P63/mmc Dy(0001) on Cmce BaSiN2(010) by ML-r2SCAN+rVV10 with HSE06 band edges (remark: this method failed a lab check; 4f levels left out) -> electron barrier 1.76 eV
Sr2Pd4AsP3 (P-4m2) by ML-r2SCAN -> plasma frequency 4.11 eV
R-3 CaSnF6(01-12) on P63/mmc AgAlO2(11-20) by ML-r2SCAN+rVV10 (remark: this method failed a lab check) -> work of separation 0.84 J/m²
Sr$_3$FeO$_4$ (P$\bar{3}$, No. 147) by ML-r2SCAN+U -> electron effective mass 0.77 electron masses
Ba$_2$GeO$_4$ (P2$_1$/c, No. 14) by ML-r2SCAN -> predicted band gap 4.80 eV
largely disordered CaZr on amorphous SiO2 by ML-r2SCAN (remark: a learned potential made the glass) -> unrelaxed work of separation 3.59 J/m²
a-Cu$_{72}$La$_{28}$ (at.%) by ML-r2SCAN (remark: a learned potential made the glass) -> formation energy -0.11 eV/atom
Mg$_2$Ga$_4$Cu$_3$ (P$\bar{3}$m1, No. 164) by ML-r2SCAN -> shear modulus 31.2 GPa
Pb$_3$Zr$_2$TiO$_9$ (Cm, No. 8) by ML-r2SCAN+rVV10 -> predicted band gap 3.08 eV
ordered CaSnAs$_{1.5}$P$_{0.5}$ (C2, No. 5), lithium-for-calcium substitution by ML-r2SCAN+rVV10 with HSE06 band edges (remark: further charges may be stable) -> transition level above valence band (0/-1) 0.03 eV
Mg$_6$Bi$_3$As (P$\bar{3}$m1, No. 164), (01$\bar{1}$4) surface by ML-RPBE -> adsorption energy of H by RPBE 0.27 eV
Na$_3$ReH$_8$ (I$\bar{4}$2m, No. 121) by ML-HSE06 -> predicted band gap 3.75 eV
Re$_2$P/gallium antimonide (110) metal-semiconductor junction by ML-r2SCAN with HSE06 band edges (remark: this method failed a lab check) -> electron barrier 0.29 eV
R3m BaTiO3(11-20) on Cmcm NiB(010) by ML-r2SCAN+rVV10 (remark: this method failed a lab check) -> work of separation 1.11 J/m²
non-crystalline Ga$_{13}$Ge$_9$As$_{12}$Te$_{30}$Se$_{36}$ (at.%) by ML-r2SCAN+D3 (remark: a learned potential made the glass) -> formation energy -0.16 eV/atom
ordered AgGaSe$_{1.5}$S$_{0.5}$ (C2, No. 5), nitrogen-for-selenium substitution by ML-r2SCAN with HSE06 band edges (remark: further charges may be stable) -> transition level above valence band (0/-1) 0.25 eV
LuCa$_3$Be$_2$ (P6/mmm, No. 191), (30$\bar{3}$1) surface by ML-PBEsol -> work function 2.84 eV
non-crystalline Sb$_{32}$Te$_{60}$Se$_8$ (at.%) by ML-r2SCAN+rVV10 (remark: a learned potential made the glass) -> density 5.81 g/cm³
interface of barium titanate with Na$_{0.5}$K$_{0.5}$SbO$_3$ on Ba$_{0.5}$Pb$_{0.5}$TiO$_3$(001) by an ML model of a dielectric-dependent hybrid+SOC (remark: this method failed a lab check) -> hole barrier from the first layer into the second 0.79 eV
bilayer of MnP$_2$F$_{12}$ by ML-r2SCAN+rVV10 (remark: this method failed a lab check) -> work of separation 0.189 J/m²
R-3 MgPdF6(01-12) on Fd-3m La2Zr2O7(110) by ML-r2SCAN+rVV10 with HSE06 band edges -> valence offset (film less substrate) -2.71 eV
chromium(110)/antifluorite-structured lithium oxide (111) stack by ML-r2SCAN+rVV10 (remark: this method failed a lab check) -> work of separation 0.58 J/m²
Ba$_4$Sr$_3$V$_7$B$_3$O$_{25}$ (C222$_1$, No. 20), (001) surface by ML-r2SCAN+U+rVV10 -> ionization energy 3.55 eV
CaPt2Si2 (I4/mmm), Pt migration by the interstitial mechanism, path: the easiest by ML-r2SCAN on a learned potential's paths -> migration barrier 0.64 eV